Calculated results with some random noise added

Calculations on the nearest-neighbour configuration of La substituting for Hf and Sr occupying one Hf site in polar orthorhombic HfO2 with approximate HSE06 yield a reaction energy gain for La_Hf(-1) + Sr_Hf(-2) → La_Hf–Sr_Hf(-3) of -0.6 eV.